1. HfTeSe4 (#36), neutral vacant Hf site, Hf-rich: ML-r2SCAN+rVV10 defect formation energy 6.36 eV
2. Ba4LaAg2BiO8 (#123): ML-DFT (r2SCAN) (remark: without LO-TO splitting) top optical phonon 582 cm-1
3. amorphous Si10Ga8Te82: ML-hybrid DFT (HSE06) (remark: a learned potential made the glass) estimated gap without tail states 1.32 eV
4. Zn3MgS4(001) surface (#121), from the bulk band edges: ML-hybrid DFT (HSE06) ionization energy 6.52 eV
5. Bi2ZnS4 (#12): ML-DFT (r2SCAN) electronic permittivity by r2SCAN 9.8
6. Ag3Sb/GaN(0001) Schottky junction: ML-r2SCAN with HSE06 band edges (remark: this method failed a lab check) electron barrier 0.71 eV
7. Ba2Cu2ThSe5 (#12): ML-r2SCAN+rVV10 mean electron mass 0.56 m_e
8. a-Zn0.8Ba0.2O/1L MoS2 gate stack: ML-r2SCAN with hybrid band edges (remark: a learned potential made the glass; this method failed a lab check) electron barrier 1.51 eV
9. YMgScZrO6 (R3): ML-DFT (r2SCAN) estimated band gap 5.17 eV
10. Al8Cd3Ga4P12Se3 (#9): ML-DFT (r2SCAN) static permittivity 10.5
11. YNi2B2C (#139): ML-DFT (r2SCAN) plasma frequency 4.76 eV
12. cubic GaP(110)/perovskite LaRhO3(001) interface, coincidence cell 3: ML-r2SCAN+rVV10 with HSE06 band edges valence offset (film less substrate) 0.73 eV
13. amorphous SiO2/HfO2 with a mixed-oxide dipole layer (50% C, 50% Dy): ML-DFT (r2SCAN) (remark: a learned potential made the glass; this method failed a lab check; the HfO2 is largely crystalline) threshold shift -0.403 V
14. AlF3 (#63), Mg at the Al position: ML-r2SCAN with HSE06 band edges (remark: further charges may be stable) transition level above valence band (0/-1) 3.23 eV
15. SnTe (#62), Br at the Te position: ML-hybrid DFT (HSE06) (remark: further charges may be stable) transition level above valence band (+1/0) 0.47 eV
16. AlSb/AlxGa1−xSb (x = 0.4375) heterostructure (substrate: InP(001)): ML-HSE06 with spin–orbit coupling (remark: this method failed a lab check) hole barrier from the first layer into the second -0.26 eV
17. amorphous B67Sc24Si9 oxide: ML-r2SCAN+rVV10 (remark: a learned potential made the glass) density 2.47 g/cm³
18. Nb(110)–SnO2-terminated BaSnO3(001) interface: ML-r2SCAN+rVV10 with HSE06 band edges electron barrier -0.67 eV
19. Zr2W4Al3N3 (C2/c): ML-DFT (r2SCAN) shear modulus 125 GPa
20. BaMg2Sb2 (P-3m1), Ba migration by the interstitial mechanism, charge: 3, path: the easiest: ML-HSE06 on a learned potential's paths migration barrier 0.97 eV
21. BaSrC3(-111) surface (#2): ML-DFT (r2SCAN) surface energy 0.49 J/m2
22. K3TaNb2W2SeO18 (P-3m1), neutral O vacancy, O-rich: ML-hybrid DFT (HSE06) defect formation energy 1.44 eV
23. 1L SnS on a HfSiS electrode: ML-r2SCAN+rVV10 with HSE06 band edges (remark: this method failed a lab check) electron barrier 1.60 eV
24. Rb3Tl2Cl9(110) surface (#58), from the bulk band edges: ML-r2SCAN+rVV10 ionization energy 7.31 eV